ML-DFT-r2SCAN predicts that magnesium niobate (P-31m, No. 162) has a low-frequency dielectric constant of 30.8. ML-r2SCAN+U and HSE06 gives MgNi2O4 (P-1) a low-frequency dielectric constant of 10.0. ML-r2SCAN and r2SCAN+rVV10 predicts that InBiSe2F2 (Pnma, No. 62) has a low-frequency dielectric constant of 29.5. ML-DFT-r2SCAN predicts that CsTaZnHgSe5 (I-42d, No. 122) has a low-frequency dielectric constant of 9.5. ML-DFT-HSE06 predicts that BaHf2O5 (Fddd, No. 70) has a low-frequency dielectric constant of 21.3. ML-r2SCAN and r2SCAN+rVV10 predicts that TlAuSe (Cmcm, No. 63) has a low-frequency dielectric constant of 22.6. ML-DFT-HSE06 gives Sr2Ta2O7 (Fd-3m) a low-frequency dielectric constant of 84. ML-DFT-r2SCAN gives CuNiSbSe3 (P212121, No. 19) a low-frequency dielectric constant of 31.6. ML-r2SCAN+U and HSE06 predicts that CrCo2As3O10 (Cm, No. 8) has a low-frequency dielectric constant of 8.5. ML-r2SCAN+U and HSE06 gives MnGa2F8 (C2/m, No. 12) a low-frequency dielectric constant of 7.6. ML-DFT-r2SCAN gives AgZn2F5 (Cmcm) a low-frequency dielectric constant of 8.0. ML-r2SCAN+U and HSE06 gives Nb3CrRh2Se3O18 (P-31c, No. 163) a low-frequency dielectric constant of 16.9. ML-r2SCAN and r2SCAN+rVV10 predicts that CdAlSbS (R3m, No. 160) has a low-frequency dielectric constant of 10.5. ML-r2SCAN+U and HSE06 predicts that ordered Ba3Mo0.5W0.5O6 (P-1, No. 2) has a low-frequency dielectric constant of 32.0. ML-DFT-r2SCAN predicts that CuCoS2 (P21/m) has a low-frequency dielectric constant of 13.5. ML-r2SCAN and r2SCAN+rVV10 predicts that alpha-gallium germanium telluride has a low-frequency dielectric constant of 11.9. ML-r2SCAN+U and HSE06 predicts that Sr2FeScO5 (P312, No. 149) has a low-frequency dielectric constant of 18.7. ML-DFT-r2SCAN gives La3Ho2ScGa4O15 (P-3c1, No. 165) a low-frequency dielectric constant of 28.1. ML-DFT-r2SCAN predicts that Mg6Ti2GeC3N12 (P-1, No. 2) has a low-frequency dielectric constant of 18.5. ML-r2SCAN+U and HSE06 predicts that K2PbGe(NO2)6 (Fm-3, No. 202) has a low-frequency dielectric constant of 10.0. ML-r2SCAN and r2SCAN+rVV10 gives Fr2PtCl6 (Fm-3m, No. 225) a low-frequency dielectric constant of 4.75. ML-r2SCANh predicts that Ti2ON2 (C2/m, No. 12) has a low-frequency dielectric constant of 69. ML-DFT-r2SCAN predicts that CdFeS2 (P-4m2) has a low-frequency dielectric constant of 10.2. ML-HSEsol gives Mg2MnSe3 (Cc, No. 9) a low-frequency dielectric constant of 6.9.